Machine-learning estimates, not calculations

ML-predicted r2SCAN+rVV10 run on FeCo(110) [Pm-3m] on Hf5Si3(10-11) [P63/mcm] finished: work per unit area to separate the interface into two free surfaces = 3.84 J/m²